# ML estimates for possibly hypothetical materials

According to ML-HSE, La₃Th₂As₅ (Fd-3m, cubic) has an estimated band gap of 0.0 eV.

According to ML-HSE, Ba₃TaNb₄In₃SnTe₄ (P2₁/c, monoclinic) has an estimated band gap of 0.0 eV.

According to ML-HSE, BaZnPb₂(ClO₃)₂F₂ (P-3, trigonal) has an estimated band gap of 4.5 eV.

At the ML-HSE level, CaGdAgF₆ (P-6, hexagonal) shows an estimated band gap of 5.5 eV.

At the ML-HSE level, YZr6Sn4 (R-3m) shows an estimated band gap of 0.0 eV.

According to ML-HSE, KBiCr₃O₁₁ (P2₁/c, monoclinic) has an estimated band gap of 3.4 eV.

According to ML-HSE, GaHf₄S₈ (F-43m, cubic) has an estimated band gap of 0.0 eV.

At the ML-HSE level, Rb2KAuF6 (C2/m) shows an estimated band gap of 4.1 eV.

According to ML-HSEsol, Sc₃SbTe₂As₂Se₃ (Pm, monoclinic) has an estimated band gap of 0.2 eV.

At the ML-DD-r2SCANH with spin-orbit coupling level, BaSe (Fm-3m, cubic) shows an estimated band gap of 3.4 eV.

According to ML-HSE, LiPa₉O₂₀ (P-1, triclinic) has an estimated band gap of 0.3 eV.

At the ML-HSE level, Ca₉ZnGa₆Sb₃TeAs₉ (P-1, triclinic) shows an estimated band gap of 1.0 eV.